# Output of a DFT surrogate for possibly hypothetical materials (not first-principles results)

ML-HSE gives NaThFeBi in F-43m, No. 216 a predicted bandgap of 0.4 eV.
ML-r²SCAN predicts that the (100) face of KAlSiO4 in Pnma, No. 62 has a specific surface energy of 1.0 J/m2.
ML-r2SCAN+rVV10 with HSE06 band edges predicts that hexagonal CuAlO2(10-10)/tetragonal AlInP2(112) [zincblende (110)] has a valence band offset ΔE_v (positive if lower in AlInP2) of -0.8 eV.
ML-HSE predicts that KNa4Ca4(AsO4)4F in I4/m, No. 87 has a predicted bandgap of 5.9 eV.
ML-r2SCAN+rVV10 predicts that amorphous Sb24As6S55Se15 (remark: a learned potential made the glass) has a ΔE_f of -0.1 eV per atom.
ML-r²SCAN predicts that crystalline Ta3Ru in contact with a-Al2O3 (remark: a learned potential made the glass; this method failed a lab check) has an eWF of 4.1 eV.
ML-r²SCAN predicts that Sr7Sc4Co4C in P2, No. 3 has a G of 13 GPa.
ML-r2SCAN+rVV10 predicts that Ba3Zr2S7 in Cmmm has a predicted bandgap of 0.7 eV.
ML-r2SCAN+rVV10 with HSE06 band edges predicts that MoSe2 monolayer in contact with In(001) (remark: this method failed a lab check) has an electron barrier height of 0.5 eV.
ML-r²SCAN gives the (10-2) face of NbFe2Ni3As4Pd2 in P21/m, No. 11 a specific surface energy of 1.1 J/m2.
ML-r2SCAN+rVV10 predicts that Pb(111) bonded to brookite-structured TiO2(001) (remark: this method failed a lab check) has an interfacial work of separation of 0.5 J/m2.
ML-r²SCAN predicts that the neutral O vacancy (VO) in Ca10Ni5P9Br3O36 in P-1, No. 2 (O-rich regime) has a defect formation energy of 4.7 eV.
ML-r2SCAN+rVV10 with HSE06 band edges predicts that the B2 PrCd(100)/rhombohedral LaAlO3(01-12) interface (remark: this method failed a lab check; 4f levels left out) has an electron barrier height of 1.5 eV.
ML-r2SCAN+rVV10 with HSE06 band edges gives C at an interstitial site (C_i) in diarsenic triselenide in C2/m, No. 12 (in the growth limit that most favours this defect) (remark: further charges may be stable) a defect formation enthalpy with the Fermi energy at midgap of 3.2 eV.
ML-r²SCAN predicts that paired Al-on-Mn and Mn-on-Al antisites in Mn2Al9 in P21/c, No. 14 (charge: 0) has a swap energy ΔE_swap for two nearby atoms of 1.2 eV.
ML-r2SCAN with hybrid band edges predicts that the GaN/a-Hf2Nb2O9 interface (remark: a learned potential made the glass; this method failed a lab check) has a conduction band offset ΔE_c (positive if lower in GaN) of 1.1 eV.